Task: estimate the ML-r2SCAN+rVV10 result for Tl(0001) on LiYF4(101) (scheelite structure) (remark: this method failed a lab check).
Answer: work of separation 0.28 J m⁻²

Q: What does ML-r2SCAN meta-GGA give for La2Ni3RhP4 (space group P-4m2)?
A: The Drude plasma energy ħΩ_p is 3.22 eV.

Q: What does ML-r2SCAN+rVV10 with HSE06 band edges give for TiAl(101) on SnO2-ended BaSnO3(001) (cubic perovskite structure)?
A: The n-SBH is -0.68 eV.

Q: What does ML-r2SCAN meta-GGA give for orthorhombic ordered Ta₀.₉Nb₀.₁ (space group Cmme)?
A: The ΔH_f is 0.01 eV atom⁻¹.